Estimated by a model fitted to DFT

Compound	Method	Work of separation [J/m²]
TbMg (111) (Pm$\bar{3}$m)/Rh (100) (Fm$\bar{3}$m) junction	ML-estimated r2SCAN+rVV10	4.28
MoN (11$\bar{2}$0) (P6$_{3}$mc)/ScPt$_{3}$ (111) (Pm$\bar{3}$m) junction	ML-estimated r2SCAN+rVV10	3.84
Pnma ZrPtGe(001) on I41/amd Sn(101)	ML-estimated r2SCAN+rVV10	2.3
NbN (10$\bar{1}$0) (P$\bar{6}$m2)/NiSb (10$\bar{1}$1) (P6$_{3}$/mmc) junction	ML-estimated r2SCAN+rVV10	2.06